Surrogate-model predictions

| formula | functional | work of interfacial separation [J/m^2] |
|---|---|---|
| tetragonal YSi2 (001) on top of hexagonal WC (11-20) | estimated r²SCAN+rVV10 | 3.71 |